Estimates from a network trained on simulations for real and hypothetical materials (not simulated directly)

## K2NiO2 [Cmc21], at 300 K
ML-r2SCAN+U results
frequency below which heat is carried (90%): 224 cm-1

## CsAg2Te2 (cesium silver telluride) [P-1], (023) surface plane, from the bulk band edges
ML-DFT-r2SCAN results
electron affinity: 3.75 eV

## Ca-Zn-Pd-Ir compound CaZnPdIr [Amm2]
ML-DFT-r2SCAN results
interband ε2 (0.5 eV): 46

## Mn12Mo11O33(CO3) [P1]
ML-DFT-HSE06 results
lead of parallel spins over the best other order: -93 meV per magnetic atom

## CaRh2SiP [I4mm]
ML-DFT-r2SCAN results
elastic constant (C44): 84.4 GPa

## Cr-Ni-Pd compound Cr2Ni6Pd [C2/m]
ML-DFT-r2SCAN results
resistivity times mean free path along worst axis: 18.7 ×10⁻¹⁶ Ω m²

## Y3IrSi3 (yttrium iridium silicide) [C2/m]
ML-DFT-r2SCAN results
interband ε2 (5 eV): 9.5

## AgNbS2 (silver niobium sulfide) [P63/mmc]
ML-DFT-r2SCAN results
ionic permittivity: 0.80